Predictions of a model fitted to DFT

| crystal | space group | system | method | remark | (0/-) defect level above the top of the valence band [eV] |
|---|---|---|---|---|---|
| MoSeS | R3m | P on S's site | ML-r2SCAN+rVV10 with HSE06 band edges | further charges may be stable | 0.03 |